Approximate values from a learned model for materials that may not exist (not calculations).

With ML-r²SCAN, we obtain for ZrMnTi₂ (#123) an interband ε2 at 1.5 eV of 28.2.
Calculations on MnHfS3 (Pnma) with ML-r2SCAN+SOC yield a conduction-band spin splitting of 0.0 meV.
Calculations on CaBi₂HfO₆ (#146) with ML-r2SCAN shifted to the HSE06 gap+SOC yield a direct optical absorption onset E_onset at 1 μm⁻¹ of 3.75 eV.
Calculations on ScTaOs (Imma) with ML-r2SCAN+rVV10 yield a density ρ of 12.7 g/cm³.
Calculations on Ba₂Ti₄O₉F₂ (#12) with ML-HSE06 yield a predicted band gap in the presence of spin-orbit coupling of 4.07 eV.
With ML-r²SCAN, we obtain for Ca₃GdTe₄ (#166) an optical reflectivity R at 450 nm of 24.6 %.
Calculations on C₁₂H₁₇AlK₄O₁₈ (#2) with ML-r2SCAN+rVV10 yield a predicted smallest direct gap of 5.14 eV.
With ML-r²SCAN, we obtain for Mg₆Al₂In₃S (#66) a real part of the dielectric constant at a wavelength of 633 nm of -16.8.
Calculations on Cu₂ZnSiS₄ (#121) with ML-r²SCAN yield a Debye velocity of 3.44 km s⁻¹.
With ML-r2SCAN+rVV10 shifted to the HSE06 gap, we obtain for BaNb₂Bi₂AsO₁₁ (#4) a Vd of 16.8.
Calculations on RaNi₂OsRu₂F₁₈ (#166) with ML-r²SCAN yield a me* along c of 26.9 m0.
Calculations on FrCr(TeO₄)₂ (#147) with ML-r2SCAN+U yield a predicted smallest direct gap of 2.44 eV.
With ML-r2SCAN+rVV10 and r2SCAN, we obtain for CaAgTaS₄ (#63) a binding energy of the hole polaron of 58 meV.
With ML-r²SCAN, we obtain for HfNb₂O₇ (#11) a reflectivity below the band gap of 0.147.
With ML-r²SCAN, we obtain for Nb₆In₃Ni₄Pd₂ (#127) an interband ε2 at 1 eV of 41.1.
Calculations on Ge₂IrPdCu₂Ga₂ (#115) with ML-r²SCAN yield a compressional wave velocity of 4.18 km s⁻¹.